Estimates for ideal, clean interfaces

{"compound": "F-43m BeS(111)B on R-3m GaGeTe(0001)", "method": "ML-predicted r²SCAN+rVV10", "interfacial work of separation [J/m^2]": 0.2}
{"compound": "yttrium(0001)/yttrium tantalate (010) stack", "method": "ML-predicted r²SCAN+rVV10", "remark": "this method failed a lab check: a work of adhesion's change between two substrates", "interfacial work of separation [J/m^2]": 1.6}
{"compound": "chrome carbide (101)/strontium tungstate (101)", "method": "ML-predicted r²SCAN+rVV10", "remark": "this method failed a lab check: work of separation", "interfacial work of separation [J/m^2]": 1}
{"compound": "Al(001) on Mo2N(101) (anti-anatase structure)", "method": "ML-predicted r²SCAN+rVV10", "remark": "this method has passed no lab check, and failed one on pairs that react", "interfacial work of separation [J/m^2]": 3.2}
{"compound": "Ti₆Ge₅(010)/iron(110)", "method": "ML-predicted r²SCAN+rVV10", "interfacial work of separation [J/m^2]": 3.9}
{"compound": "Im-3m Nb(111) on P4mm BaTiO3(110)", "method": "ML-predicted r²SCAN+rVV10", "remark": "this method failed a lab check: work of separation", "interfacial work of separation [J/m^2]": 2.1}
{"compound": "xenon(100)/Cu₂CdSiTe₄(001)", "method": "ML-predicted r²SCAN+rVV10", "interfacial work of separation [J/m^2]": 0.2}
{"compound": "Pnma Sr3SiO(010) on I41/a CaMoO4(001)", "method": "ML-predicted r²SCAN+rVV10", "interfacial work of separation [J/m^2]": 1}
{"compound": "zirconium silicon sulfide (001)/K₂MgH₄(001)", "method": "ML-predicted r²SCAN+rVV10", "remark": "this method failed a lab check: work of separation", "interfacial work of separation [J/m^2]": 0.3}
{"compound": "SrHg(100)/indium(110)", "method": "ML-predicted r²SCAN+rVV10", "interfacial work of separation [J/m^2]": 1.4}
{"compound": "chromium dioxide (100)/Cu₂CdGeTe₄(110)", "method": "ML-predicted r²SCAN+rVV10", "remark": "this method failed a lab check: work of separation", "interfacial work of separation [J/m^2]": 1}
{"compound": "MnIr(112)/zinc silicon arsenide (110)", "method": "ML-predicted r²SCAN+rVV10", "remark": "this method failed a lab check: work of separation", "interfacial work of separation [J/m^2]": 2.6}
{"compound": "hafnium(0001)/aluminum(100)", "method": "ML-predicted r²SCAN+rVV10", "interfacial work of separation [J/m^2]": 3.7}
{"compound": "thallium chloride (110)/copper tantalum sulfide (110)", "method": "ML-predicted r²SCAN+rVV10", "interfacial work of separation [J/m^2]": 0.7}
{"compound": "Fm-3m Yb(100) on Fm-3m La(100)", "method": "ML-predicted r²SCAN+rVV10", "interfacial work of separation [J/m^2]": 1.6}
{"compound": "ErMg(110)/lanthanum oxytelluride (103)", "method": "ML-predicted r²SCAN+rVV10", "remark": "this method failed a lab check: work of separation", "interfacial work of separation [J/m^2]": 1.3}
{"compound": "TiAlN₂(001) [rock salt (100)]/silicon(100)", "method": "ML-predicted r²SCAN+rVV10", "remark": "this method failed a lab check: work of separation", "interfacial work of separation [J/m^2]": 2.1}
{"compound": "Ir₃Ge₇(100)/rubidium fluoride (100)", "method": "ML-predicted r²SCAN+rVV10", "remark": "this method failed a lab check: work of separation", "interfacial work of separation [J/m^2]": 0.5}
{"compound": "Pm-3n Nb3Au(110) on Pnma ZrPtGe(100)", "method": "ML-predicted r²SCAN+rVV10", "interfacial work of separation [J/m^2]": 4.3}
{"compound": "cerium(001)/Ti-terminated titanium aluminum carbide 312 (0001) stack", "method": "ML-predicted r²SCAN+rVV10", "remark": "this method has passed no lab check, and failed one on pairs that react", "interfacial work of separation [J/m^2]": 2.8}
{"compound": "HfIr₃(100)/tin(110)", "method": "ML-predicted r²SCAN+rVV10", "interfacial work of separation [J/m^2]": 3.9}
{"compound": "tin monoxide (001)/scandium disilicate (110)", "method": "ML-predicted r²SCAN+rVV10", "interfacial work of separation [J/m^2]": 0.4}
{"compound": "titanium disilicide (010) (Fddd)/monoclinic bismuth vanadate (110)", "method": "ML-predicted r²SCAN+rVV10", "remark": "this method failed a lab check: work of separation", "interfacial work of separation [J/m^2]": 1.1}
{"compound": "platinum digermanide (110)/lanthanum lutetium oxide (100)", "method": "ML-predicted r²SCAN+rVV10", "remark": "this method failed a lab check: work of separation", "interfacial work of separation [J/m^2]": 1.2}